Estimates from a network trained on simulations for real and hypothetical materials.

We ran ML-r2SCAN+rVV10 on the ML BiOI/AuAl2(111) interface and found that its unrelaxed work of adhesion is 0.3 J/m^2.
When monolayer SnO on Mo(100) is calculated with ML-r2SCAN+rVV10, the unrelaxed work of adhesion is 2.4 J/m^2.